Surrogate-model predictions

| compound | theory | remark | work of separation [J/m²] |
|---|---|---|---|
| α-Th(100) grown on orthorhombic MgTi2O5(110) | ML-predicted r2SCAN+rVV10 | this method failed a lab check: work of separation | 1.71 |
| P-6m2 WN(10-10) on Fm-3m Co2FeAl(110) | ML-predicted r2SCAN+rVV10 | - | 2.78 |
| cubic Nb3Al2C(100) grown on cubic SrO(100) | ML-predicted r2SCAN+rVV10 | this method failed a lab check: work of separation | 1.58 |
| P-3m1 Hf2N2S(0001) on P-3m1 MgCl2(0001) | ML-predicted r2SCAN+rVV10 | - | 0.34 |
| P42/mnm TiO2(101) on P63/mmc WSe2(0001) | ML-predicted r2SCAN+rVV10 | - | 0.34 |
| cubic Ir3Ge7(110) grown on tetragonal BaZrN2(001) | ML-predicted r2SCAN+rVV10 | this method failed a lab check: work of separation | 1.23 |
| Fd-3m HfMo2(110) on P63/mmc Ti2InN(0001) | ML-predicted r2SCAN+rVV10 | - | 4.35 |
| rutile IrO2(101) grown on orthorhombic IrGe(011) | ML-predicted r2SCAN+rVV10 | - | 1.78 |
| Pm-3m LaZn(100) on Cmcm NiB(110) | ML-predicted r2SCAN+rVV10 | - | 3.3 |
| cubic ZrIr3(100) grown on cubic MgAg(111) | ML-predicted r2SCAN+rVV10 | - | 3.77 |
| P6/mmm HfB2(0001) on I4/mmm VNi3(112) | ML-predicted r2SCAN+rVV10 | - | 5.33 |
| cubic CoAl(111) grown on scheelite-type SrZnF4(112) | ML-predicted r2SCAN+rVV10 | this method failed a lab check: work of separation | 1.57 |
| monoclinic Ni3Sn4(20-1) grown on tetragonal Zr2Si(101) | ML-predicted r2SCAN+rVV10 | - | 3.03 |
| hexagonal BeO(11-20) grown on trigonal Te(10-10) | ML-predicted r2SCAN+rVV10 | - | 0.27 |
| CoAl(110) on a zinc blende-structured BN(110) substrate | ML-predicted r2SCAN+rVV10 | this method failed its lab check | 2.08 |
| Fd-3m NdPt2(111) on P63/mmc WS2(0001) | ML-predicted r2SCAN+rVV10 | this method failed a lab check: work of separation | 1.27 |
| rutile RuO2(100) grown on cubic GaP(110) | ML-predicted r2SCAN+rVV10 | this method failed a lab check: work of separation | 1.59 |
| cubic CdF2(111) grown on antifluorite Li2O(111) | ML-predicted r2SCAN+rVV10 | - | 0.54 |
| B2 TiTc(110) grown on α-Al(100) | ML-predicted r2SCAN+rVV10 | - | 4.09 |
| orthorhombic Ir2Si(100) grown on rhombohedral Pd20Te7(01-12) | ML-predicted r2SCAN+rVV10 | - | 3.29 |
| orthorhombic CaCl2(010) grown on pyrochlore Ca2Nb2O7(110) | ML-predicted r2SCAN+rVV10 | - | 0.41 |
| orthorhombic ScSi(111) grown on β-Mo2N(100) | ML-predicted r2SCAN+rVV10 | - | 2.67 |
| orthorhombic YSi(001) grown on cubic ZrOS(110) | ML-predicted r2SCAN+rVV10 | this method failed a lab check: work of separation | 1.32 |
| cubic Si(100) grown on scheelite-type CaZnF4(001) | ML-predicted r2SCAN+rVV10 | - | 1 |
| Fm-3m Cu(100) on I-42d SiO2(110) | ML-predicted r2SCAN+rVV10 | this method failed a lab check: work of separation | 1.47 |
| B2 HoRh(111) grown on hexagonal Ta2GaC(0001) | ML-predicted r2SCAN+rVV10 | - | 4.21 |
| P4/nmm InBi(001) on Fm-3m NaI(100) | ML-predicted r2SCAN+rVV10 | this method failed a lab check: work of separation | 0.19 |
| β-Mo2N(101) grown on hexagonal CrSi2(10-10) | ML-predicted r2SCAN+rVV10 | this method failed a lab check: work of separation | 5.37 |
| Ca(001) on a MoB2(10−14) substrate | ML-predicted r2SCAN+rVV10 | this method has passed no lab check, and failed one on pairs that react | 2.33 |
| P63/mmc Ru(10-10) on I4/mcm Ta2B(001) | ML-predicted r2SCAN+rVV10 | - | 6 |
| tetragonal Ti5Te4(100) grown on cubic ThN(100) | ML-predicted r2SCAN+rVV10 | - | 0.77 |
| orthorhombic CsCuO(110) grown on tetragonal Ca2ZnN2(001) | ML-predicted r2SCAN+rVV10 | - | 0.3 |